Estimates for ideal, clean interfaces

Fm-3m Au(111) on Pm-3m ScPt3(100)
functional: ML-r²SCAN+rVV10
work of separation: 3.17 J/m²

P6_3/mmc Tc(0001)/Fd-3m Ge(111) interface
functional: ML-r²SCAN+rVV10
remark: this method failed a lab check: work of separation
work of separation: 2.82 J/m²

Pnma LaGaO3(001)/R3c BiFeO3(11-20) interface
functional: ML-r²SCAN+rVV10
work of separation: 2.89 J/m²

CoAl(110) on WO2(111) (tugarinovite structure)
functional: ML-r²SCAN+rVV10
remark: this method has passed no lab check, and failed one on pairs that react
work of separation: 2.12 J/m²

R-3m Pt3Te4(0001)/Fm-3m MgO(100) interface
functional: ML-r²SCAN+rVV10
remark: this method failed a lab check: work of separation
work of separation: 0.4 J/m²

Pm-3m YZn(111)/P4/mmm PdHg(110) interface
functional: ML-r²SCAN+rVV10
work of separation: 2.54 J/m²

P2_1/m TaSe3(001)/Fm-3m K2O(110) interface
functional: ML-r²SCAN+rVV10
remark: this method failed a lab check: work of separation
work of separation: 0.83 J/m²

P-3m1 Ni2In3(0001)/Fm-3m HfN(100) interface
functional: ML-r²SCAN+rVV10
work of separation: 1.72 J/m²

Pm-3m HoHg(111) on Pmmn Ag3Sn(100)
functional: ML-r²SCAN+rVV10
work of separation: 1.99 J/m²

Pm-3m VRh3(100)/Pnma SrH2(100) interface
functional: ML-r²SCAN+rVV10
remark: this method failed a lab check: work of separation
work of separation: 2.16 J/m²

I-42m V3S(100)/P4/nmm NdOCl(001) interface
functional: ML-r²SCAN+rVV10
remark: this method failed a lab check: work of separation
work of separation: 0.88 J/m²

Pmmn Cu3Al(001)/P4_2/nmc ZrO2(001) interface
functional: ML-r²SCAN+rVV10
remark: this method failed a lab check: work of separation
work of separation: 1.07 J/m²

Cmcm ScSi(010) on R-3 Y6WO12(11-20)
functional: ML-r²SCAN+rVV10
remark: this method failed a lab check: work of separation
work of separation: 1.15 J/m²

Pm-3n Mo3Ge(100) on R32 Ni3S2(10-11)
functional: ML-r²SCAN+rVV10
work of separation: 2.86 J/m²

P6_3/mmc Co(10-10)/Pm-3m ScAl3(110) interface
functional: ML-r²SCAN+rVV10
work of separation: 3.98 J/m²

Pm-3m LaPb3(110) on P63/mmc V2AlC(0001)
functional: ML-r²SCAN+rVV10
work of separation: 2.8 J/m²